ML-r2SCAN shifted to the HSE06 gap gives MoN₂ (No. 194) an optical absorption edge at 1 μm⁻¹ (direct transitions only) of 1.87 eV.
ML-r2SCAN shifted to the HSE06 gap gives Rb₂KEuF₆ (No. 225) an optical absorption edge at 1 μm⁻¹ (direct transitions only) of 7.06 eV.
ML-r2SCAN shifted to the HSE06 gap predicts that K3CoO4 (P-1) has an optical absorption edge at 1 μm⁻¹ (direct transitions only) of 2.76 eV.
ML-r2SCAN+U+rVV10 shifted to the HSE06 gap gives Cs3FeI5 (I4/mcm) an optical absorption edge at 1 μm⁻¹ (direct transitions only) of 3.21 eV.